Machine-learning estimates, not calculations

Q: What does ML-estimated r2SCAN+rVV10 give for hexagonal Zn(0001) deposited on tetragonal CuAl2(110)?
A: The ideal work of separation is 1.57 J/m².

Q: What does ML-estimated r2SCAN+rVV10 give for monoclinic Ta6S(001) deposited on monoclinic NdNbO4(010) (remark: this method failed a lab check: work of separation)?
A: The ideal work of separation is 1.93 J/m².

Task: estimate the ML-estimated r2SCAN+rVV10 result for rhombohedral Ge4As2Te7(0001) deposited on tetragonal CaCrO4(100).
Answer: ideal work of separation 0.34 J/m²

Task: estimate the ML-estimated r2SCAN+rVV10 result for Fm-3m MgSe(100) on P42/nmc HgI2(001).
Answer: ideal work of separation 0.2 J/m²